Estimates from a network trained on simulations for known or invented materials

an ML model of the study of adsorption in HSE06+D4 (starting from r2SCAN's structures) run on Pt3SrGe2 (11-21) surface (space group No. 191) finished: energy of adsorption of hydrogen from D4-corrected HSE06 = -0.53 eV
ML-RPBE run on La8Au2Zn (space group C2/m), (001) surface finished: H adsorption energy (RPBE) = -0.71 eV
an ML model of the study of adsorption in HSE06 (starting from r2SCAN's structures) run on Pt3Zn2O8 (11-20) surface (space group No. 186) finished: E_ad of H using HSE06 = -1.49 eV
an ML model of the study of adsorption in HSE06+D4 (starting from r2SCAN's structures) run on Co6Ge5 (023) surface (space group No. 12) finished: energy of adsorption of hydrogen from D4-corrected HSE06 = -0.83 eV
ML-DFT-r2SCAN run on Sn3Mo2Ti3 (001) surface (space group No. 38) finished: r²SCAN adsorption energy of NH3 = -1.20 eV
an ML model of the study of adsorption in HSE06+D4 (starting from r2SCAN's structures) run on Ni5Si3 (0001) surface (space group No. 193) finished: ΔE_ads(H2O) at the HSE06-D4 level = -0.84 eV
ML-RPBE run on Ti3B4 (space group Immm), (112) surface finished: H adsorption energy (RPBE) = -0.82 eV
an ML model of the study of adsorption in HSE06 (starting from r2SCAN's structures) run on PtS (10-10) surface (space group No. 187) finished: HSE06 adsorption energy of OH = 0.71 eV